Estimated by a model fitted to DFT

{"compound": "film of cubic HoTe(100) on tetragonal Zr9S2(001)", "method": "ML-r2SCAN+rVV10", "W_sep [J/m²]": 1.8}